A fitted model's guesses for materials that may not exist.

We ran ML-HSE on Sr6SnNb4O18 in R-3m and found that its optical dielectric constant is 4.2. We ran ML-r²SCAN on the (11-20) facet of CdGa10O16 in R3m and found that its ionization energy is 6.8 eV. We ran ML-r²SCAN on La8Y16Ru3Rh6 in C2/m and found that its enthalpy of formation is -0.4 eV atom⁻¹. When ML molybdenum disulfide supported on tantalum(110) is calculated with ML-r2SCAN+rVV10 with HSE06 band edges (remark: this method failed a lab check), the E_c − E_F at the interface is 0.9 eV. When the cubic calcium oxide (100)/cubic indium phosphide (100) interface, lattice match 2 is calculated with ML-r2SCAN+rVV10 with HSE06 band edges, the hole barrier from the film into the substrate is -2.0 eV. When amorphous La0.67K0.19Si0.09Zr0.05O1.38 is calculated with ML-r²SCAN (remark: a learned potential made the glass), the zero-frequency dielectric constant is 21. We ran an ML model of a learned potential on amorphous scandium silicon oxynitride (Si/(Sc+Si) = 0.49, N/(N+O) = 0.06) and found that its specific mass is 3.0 g cm⁻³. When the PbHf0.75Ge0.25O3–Sr0.5Pb0.5HfO3 heterointerface on SrSn0.75Ti0.25O3(001) is calculated with an ML model of a dielectric-dependent hybrid + spin-orbit coupling (remark: this method failed a lab check), the hole barrier from the first layer into the second layer is -0.1 eV. When amorphous Zn0.51Ta0.34Si0.15O1.66 is calculated with ML-r²SCAN (remark: a learned potential made the glass), the zero-frequency dielectric constant is 14. When the (110) facet of SnV3O7 in Pnma (from the bulk band edges) is calculated with ML-r2SCAN+U, the ionization energy is 5.2 eV. We ran ML-r²SCAN on ScCu2Ga on GaN(10-10) and found that its interface energy is 0.0 J m-2. When the LaAl0.5Sc0.5O3–Ba0.5Sr0.5TiO3 heterointerface on GdScO3(001) is calculated with an ML model of a dielectric-dependent hybrid + spin-orbit coupling (remark: this method failed a lab check), the electron barrier from the first layer into the second layer is -2.8 eV. We ran ML-r2SCAN+rVV10 on amorphous Ge0.35Sb0.34Te0.31 (remark: a learned potential made the glass) and found that its modulus of elasticity is 33 GPa. We ran ML-HSE06 + spin-orbit coupling on the ZnCdSe (18.75% Zn)–AlGaSb (6.25% Al) heterointerface on InAs(110) (remark: this method failed a lab check) and found that its hole barrier from the first layer into the second layer is -1.5 eV. We ran ML-HSE on Cd4H4Se3SCl4 in P-1 and found that its predicted electronic band gap is 3.1 eV. We ran ML-r²SCAN on La4AgTa3 in Pmm2 and found that its ω_p is 2.8 eV. We ran ML-HSE06 + spin-orbit coupling on the ZnSeTe (6.25% Te)–InGaP (50% In) heterointerface on Ge(110) (remark: this method failed a lab check) and found that its hole barrier from the first layer into the second layer is -0.3 eV. We ran ML-HSE06 + spin-orbit coupling on the GeSn (3.125% Sn)–MgSTe (12.5% Te) heterointerface on GaAs(001) (remark: this method failed a lab check) and found that its electron barrier from the first layer into the second layer is 0.5 eV. We ran ML-r2SCAN+rVV10 on P63/mcm Zr5Si3(0001) on I41/a ZrGeO4(001) (remark: this method failed a lab check) and found that its ideal work of separation is 2.5 J m-2. We ran ML-HSE06 + spin-orbit coupling on the aluminum antimonide–AlAsSb (93.75% Sb) heterointerface on InP(001) (remark: this method failed a lab check) and found that its electron barrier from the first layer into the second layer is 0.0 eV. We ran ML-r2SCAN+rVV10 on Ag(001) on CaCO3(10−14) (calcite structure) (remark: this method failed a lab check) and found that its ideal work of separation is 0.5 J m-2. We ran ML-r2SCAN with HSE06 band edges on a V3Pt/boron phosphide (001) stack (remark: this method failed a lab check) and found that its E_c − E_F at the interface is 1.0 eV. When Li2TcO3F3 in P3m1 is calculated with ML-HSE, the predicted electronic band gap is 4.4 eV. When amorphous niobium lanthanum scandium oxynitride (La/(Nb+La+Sc) = 0.15, Sc/(Nb+La+Sc) = 0.1, N/(N+O) = 0.06) is calculated with ML-r2SCAN+rVV10 (remark: a learned potential made the glass), the E_form is -3.0 eV atom⁻¹. When In0.125Al0.3125Ga0.5625N/Mg0.1875Zn0.8125O on AlN(10−10) is calculated with ML-HSE06 + spin-orbit coupling (remark: this method failed a lab check), the hole barrier from the first layer into the second layer is 0.0 eV. When Ba4GeTe2 in I-42d is calculated with ML-DD-r2SCANH with spin-orbit coupling, the predicted electronic band gap is 1.2 eV. We ran ML-r²SCAN on a palladium monogermanide/α-Ga2O3(0001) stack and found that its interface energy is 1.5 J m-2. When LaIn5Bi6Pb3O19 in P1 is calculated with ML-r²SCAN, the bulk modulus B_0 is 51 GPa. We ran ML-r²SCAN on MnPdAs2 in Pmn21 and found that its predicted electronic band gap is 0.0 eV. When Va_{Ru}[0] in Sc6Ru5Au in Immm (ruthenium chemical potential at its upper limit) is calculated with ML-r²SCAN, the ΔE_f is 1.3 eV. When H_{i} in CaCuP in Pnma (Δμ at the growth limit of lowest defect ΔH_f) is calculated with ML-r2SCAN with HSE06 band edges (remark: further charges may be stable), the E_form (E_F at midgap) is 1.4 eV. We ran ML-r²SCAN on an AgZn/cadmium sulfide (0001) stack and found that its interface energy is 0.3 J m-2.